Machine-learning estimates, not calculations

According to estimated r2SCAN+rVV10, orthorhombic Mo2C(101) deposited on fcc Pb(111) has an ideal work of separation of 2.4 J/m^2.